The reference value for the ML-estimated band gap of Na<sub>3</sub>P<sub>0.04</sub>As<sub>0.96</sub> is 0.71 electron volts.

The reference value for the ML-estimated band gap of La2BAs3O12 is 5.5 electron volts.